Output of a DFT surrogate (not first-principles results).

amorphous Si85Ti15 oxide was studied in an ML model of a learned potential, where its density (d) equals 2.3 g cm⁻³.